Calculated results with some random noise added

monoclinic ZrO2 in P21/c, N on O's site next to Ta on Zr's site by approximate DFT-HSE06 -> pair binding energy (N_{O}^{-} + Ta_{Zr}^{0} ⇌ (N_{O}-Ta_{Zr})^{-}, positive = bound) 0.29 eV
2H-MoS2 in P63/mmc, F on S's site next to Se on S's site by approximate DFT-HSE06 (remark: F_S–Se_S(0) has its parts in two layers) -> pair binding energy (F_{S}^{0} + Se_{S}^{0} ⇌ (F_{S}-Se_{S})^{0}, positive = bound) -0.31 eV
zircon (ZrSiO4), lanthanum–phosphorus complex (La_{Zr}–P_{Si}) by approximate DFT-HSE06 -> pair binding energy (La_{Zr}^{0} + P_{Si}^{+} ⇌ (La_{Zr}-P_{Si})^{+}, positive = bound) -0.39 eV
aluminum nitride, germanium–germanium complex (Ge_{Al}–Ge_{Al}) by approximate DFT-HSE06 -> pair binding energy (neutral pair from neutral constituents, positive = bound) 1.6 eV
cubic diamond (carbon), nitrogen–sulfur complex (N_{C}–S_{C}) by approximate DFT-HSE06 -> pair binding energy (N_{C}^{0} + S_{C}^{+} ⇌ (N_{C}-S_{C})^{+}, positive = bound) 3.24 eV
4H-SiC in P63mc, Ti on Si's site next to interstitial C by approximate DFT-HSE06 -> pair binding energy (EF at the CBM, positive = bound) 1.94 eV
gallium nitride, beryllium–beryllium complex (Be_{Ga}–Be_{Ga}) by approximate DFT-HSE06 -> pair binding energy (neutral pair from neutral constituents, positive = bound) 0.35 eV
HfSiO4 in I41/amd, N on O's site next to a vacancy of O by approximate DFT-HSE06 -> pair binding energy (N_{O}^{-} + V_{O}^{0} ⇌ (N_{O}-V_{O})^{-}, positive = bound) 0.47 eV
alpha-quartz silica, hafnium–sulfur complex (Hf_{Si}–S_{O}) by approximate DFT-HSE06 -> pair binding energy (Hf_{Si}^{0} + S_{O}^{+} ⇌ (Hf_{Si}-S_{O})^{+}, positive = bound) 0.5 eV
monoclinic hafnium oxide, magnesium–tin complex (Mg_{Hf}–Sn_{Hf}) by approximate DFT-HSE06 -> pair binding energy (Mg_{Hf}^{2-} + Sn_{Hf}^{2-} ⇌ (Mg_{Hf}-Sn_{Hf})^{4-}, positive = bound) -0.54 eV
ordered Hf0.5Zr0.5O2 in Pc, gallium–tungsten complex (Ga_{Hf}–W_{Hf}), chemically ordered alloy by approximate DFT-HSE06 (remark: a level of Ga_Hf–W_Hf may be missing) -> pair binding energy (Ga_{Hf}^{-} + W_{Hf}^{+} ⇌ (Ga_{Hf}-W_{Hf})^{0}, positive = bound) 0.59 eV
α-alumina, calcium–germanium complex (Ca_{Al}–Ge_{Al}) by approximate DFT-HSE06 -> pair binding energy (Ca_{Al}^{+} + Ge_{Al}^{+} ⇌ (Ca_{Al}-Ge_{Al})^{2+}, positive = bound) -0.02 eV
cubic yttrium oxide, fluorine–silicon complex (F_{O}–Si_{Y}) by approximate DFT-HSE06 -> pair binding energy (F_{O}^{+} + Si_{Y}^{-} ⇌ (F_{O}-Si_{Y})^{0}, positive = bound) 0.69 eV
A-lanthanum oxide, hydrogen–hydrogen complex (H_{i}–H_{i}) by approximate DFT-HSE06 -> pair binding energy (H_{i}^{-} + H_{i}^{-} ⇌ (H_{i}-H_{i})^{2-}, positive = bound) -0.31 eV
monoclinic gallium oxide, silicon–silicon complex (Si_{Ga}–Si_{Ga}) by approximate DFT-HSE06 -> pair binding energy (Si_{Ga}^{+} + Si_{Ga}^{+} ⇌ (Si_{Ga}-Si_{Ga})^{2+}, positive = bound) -0.7 eV
InGaZnO4 in P2/m, Sn on Ga's site next to interstitial H, an ordered alloy by approximate DFT-HSE06 -> pair binding energy (EF at the CBM, positive = bound) -0.19 eV
alpha-quartz germanium dioxide in P3121, hafnium–silicon complex (Hf_{Ge}–Si_{Ge}) by approximate DFT-HSE06 -> pair binding energy (Hf_{Ge}^{0} + Si_{Ge}^{0} ⇌ (Hf_{Ge}-Si_{Ge})^{0}, positive = bound) 0.08 eV